Learned estimates of DFT results for real and hypothetical materials

1. Be6Al4TeCl2F26 in P-1, (100) surface: ML-r2SCAN+rVV10 surface energy 0.46 J/m²
2. triclinic K₄Y₃ScS₈(2-12) surface in P1: ML-r2SCAN ionization energy 4.86 eV
3. trigonal Sr₂OF₂ in P-3m1: ML-r2SCAN hole mass 7.9 m_e
4. orthorhombic Rb₃MoN₃(130) surface in Cmcm: ML-r2SCAN ionization energy 1.95 eV
5. amorphous SiO₂/HfO₂ gate stack with 50% Li–50% Ga oxide dipole layer: ML-r2SCAN (remark: a learned potential made the glass; this method failed a lab check; the HfO2 is largely crystalline) threshold shift -0.520 V
6. a-PWGeOx (P:W:Ge = 53:27:20): ML-r2SCAN (remark: a learned potential made the glass) static dielectric constant 6.98
7. rhombohedral Hf₇O(21-34) surface in R-3: ML-r2SCAN work function 3.57 eV
8. K3Ga8Sn6Au4 in I4/mmm: ML-r2SCAN, from the Fermi surface mean plasma frequency 3.81 eV